ML-DFT (r2SCAN) predicts that Na$_2$Rh$_{12}$Sb$_7$ (space group P-6, no. 174) has a compression modulus of 148 GPa.
ML-r2SCAN+U+rVV10 gives Ni2TiTc2WO14 (space group R3) a compression modulus of 43.5 GPa.